Estimates, from a fitted model

# ML-estimated heat of formation [eV/atom]; ML-estimated volume per atom V₀ [Å³]
HfAu3 -0.53, 17.57
Si0.9Tl0.1 0.05, 19.95
Mn6 Pt1 -0.19, 13.65
Ho1 Se2 Tl1 [No. 166] -1.51, 28.3
P2 Tm1 -1.14, 19.12
Al3 F7 Mg1 O4 Si1 -3.67, 10.49
Cu13Sn5 -0.05, 14.49
Br1 Ga1 H6 O4 -1.25, 11.20
CaO6 -0.84, 14.09
Fe1.3Ga0.7O3 -1.89, 10.48
Cl1 O1 Sc1 -3.34, 17.89
Hg3N2 (mercury(II) nitride) 0.44, 18.41
Li17Ga4 -0.17, 17.26
Mo1 O6 Se1 Zn1 -1.56, 13.13
CsGaBr4 -1.50, 37.4
Fe2.7Ru0.3C1.95 0.06, 9.29
ZnH2 (zinc hydride) 0.04, 11.14
Ti2MnO -1.48, 12.57
Pr2Ti2O7 (praseodymium titanate) -3.62, 12.41
CeNd [R-3m] -0.07, 33.8
TiAs2 -0.71, 16.80
Co3 Cu5 0.07, 11.54
VGa -0.30, 14.27
Fe1 S3 Sm1 -1.48, 19.40